formula; symmetry; system; method; remark; result
amorphous P77W14Si9; -; -; ML-DFT-r2SCAN; "a learned potential made the glass; the modulus is about 15% above a fully relaxed glass's"; modulus of elasticity 76 GPa
amorphous Si-B-Al-Zn-O (cation ratio Si:B:Al:Zn = 34:32:25:9); -; -; ML-DFT-r2SCAN; a learned potential made the glass; zero-frequency dielectric constant 5.06
a-SiO2/a-HfO2 heterostructure with a ternary oxide interlayer of 75 cation% Be and 25 cation% Na; -; -; ML-DFT-r2SCAN; "a learned potential made the glass; this method failed a lab check; the HfO2 is largely crystalline"; threshold voltage shift -0.413 V
CuZn2GaSe4; #121; antisite copper on the zinc sublattice (CuZn); ML-r²SCAN with HSE06 band edges; further charges may be stable; E(0/-) - E_VBM 0.56 eV
SnSe2 monolayer on an Ir (100) electrode; -; -; ML-r²SCAN+rVV10 with HSE06 band edges; this method failed a lab check; Schottky barrier to the conduction band 0.27 eV
orthorhombic PbZrO3 (001)/tetragonal SrWO4 (001), lattice match 3; -; -; ML-r²SCAN+rVV10 with HSE06 band edges; -; band offset VBM(PbZrO3) − VBM(SrWO4) 2.26 eV
BaZnOTe; #186; temp. 300 K; ML-DFT-r2SCAN; -; lattice thermal conductivity κ_pure of isotopically pure material 3.9 W/(m K)
Sc7Ti13Ge8; #129; -; ML-DFT-r2SCAN; -; plasma energy ħω_p 1.69 eV